# Approximate values from a learned model for materials that may not exist (not first-principles results)

Calculations on K2NaSbSe4 [I-42m] with ML-DFT-r2SCAN (remark: without LO-TO splitting) yield a maximum zone-center phonon frequency (no LO-TO splitting) of 257 cm⁻¹.